# Approximate values from a learned model for real and hypothetical materials (not calculations)

crystal	space group	theory	remark	result
Pnma SrV₂O₆(001)/Cmc2₁ Bi₂SiO₅(110) interface	-	ML-r²SCAN+rVV10	this method failed a lab check	interfacial work of separation 0.83 J/m^2
crystalline ReSb/amorphous HfO₂ gate stack, interfacial oxygen 2 nm⁻²	-	ML-r2SCAN	a learned potential made the glass	unrelaxed W_sep 1.15 J/m^2
Ba₂CaCuRh₂F₁₄	C2/c	ML-r²SCAN+U and HSE06	-	low-frequency dielectric constant 7.9
KTaO3/LaAl0.75In0.25O3 on KTaO3(001)	-	an ML model of a dielectric-dependent hybrid with spin–orbit coupling	this method failed a lab check	conduction-band offset (second layer minus the first layer) 2.52 eV